ML-DD-RSH-CAM predicts that a fluorine dopant on a selenium site (F_Se) in GeSeS in P21/c, no. 14 (remark: further charges may be stable) has a transition level above valence band (0/-1) of 1.83 eV.
ML-r²SCAN+rVV10 gives monolayer arsenene on W(100) a unrelaxed work of separation of 5.23 J/m².
ML-r2SCAN predicts that Fe3In12Zn in P4/mmm, no. 123 has a plasma frequency of 3.69 eV.
ML-r²SCAN+rVV10 predicts that the neutral boron vacancy (V_B) in Be2(BO3)F in R-3c, no. 167 (under boron-rich conditions) has a defect formation energy of 11.57 eV.
ML-r²SCAN+rVV10 predicts that the (0001) facet of Bi2CoTe4 in R-3m, no. 166 (from the bulk band edges) has an ionization energy of 4.96 eV.
ML-r2SCAN predicts that the (110) facet of ZrCoB in Pnma, no. 62 has a work function of 3.61 eV.
ML-r2SCAN predicts that Cu2MnSnSe2S2 in C2, no. 5 has a bulk modulus of 66 GPa.
ML-GW (G₀W₀@HSE06) gives Si3GeTe4 in R3m an estimated band gap of 0.36 eV.
ML-r²SCAN+rVV10 predicts that Ca4(O2)F6 in C2/m, no. 12 has a shear modulus of 41.0 GPa.
ML-r2SCAN gives the (111) facet of Ag4Zn5Ga in P4/mmm, no. 123 a work function of 4.35 eV.
ML-r²SCAN with HSE06's shift gives amorphous Ta₂O₅-TiO₂-Li₂O (37.4 mol% TiO₂ and 8.1 mol% Li₂O, balance Ta₂O₅) (remark: a learned potential made the glass; this method failed a lab check) an estimated Tauc gap of 4.40 eV.
ML-r2SCAN gives the (100) facet of Pd2NbIn in Fm-3m, no. 225 a work function of 4.44 eV.